# Estimates from a network trained on simulations for real and hypothetical materials (not calculations)

Q: What does ML-r2SCAN+rVV10 give for amorphous 28.1Y$_2$O$_3$–19B$_2$O$_3$–18.2Al$_2$O$_3$–34.7SiO$_2$ (mol%) (remark: a learned potential made the glass)?
A: The ΔE$_f$ is -3.3 eV per atom.

Q: What does ML-r2SCAN give for Fe$_3$Si/SiGe(100)?
A: The interfacial energy σ is 2.2 J/m².

Q: What does ML-r2SCAN with HSE06 band edges give for C on As's site in Tb3AsSiSe7 (space group P63) (in the growth that favours it most) (remark: further charges may be stable)?
A: The midgap formation energy is 2.7 eV.

Q: What does ML-r2SCAN on a learned potential's paths give for migration of the silicon vacancy in Cr$_6$Si$_5$ (space group Ibam, no. 72) (path: the easiest)?
A: The migration barrier E$_m$ is 0.8 eV.

Task: estimate the ML-r2SCAN+rVV10 with HSE06 band edges result for a PdSe$_2$(001)/MgF$_2$(100) stack.
Answer: barrier height for holes going from PdSe$_2$ to MgF$_2$ 6.3 eV

Q: What does ML-r2SCAN give for Ba6Y2Th3 (space group C2/m)?
A: The predicted band gap is 0.0 eV.

Q: What does ML-r2SCAN give for largely disordered Ti3Mo on amorphous Al2O3 (remark: a learned potential made the glass; this method failed a lab check)?
A: The EWF is 3.7 eV.

Q: What does ML-HSE06 with spin–orbit coupling give for the junction between InGaAs (In fraction 0.4375) and Al$_{0.1875}$Ga$_{0.8125}$As$_{0.5625}$P$_{0.4375}$ on GaAs(001) (remark: this method failed a lab check)?
A: The barrier height for electrons going from In$_{0.4375}$Ga$_{0.5625}$As to Al$_{0.1875}$Ga$_{0.8125}$As$_{0.5625}$P$_{0.4375}$ is 0.6 eV.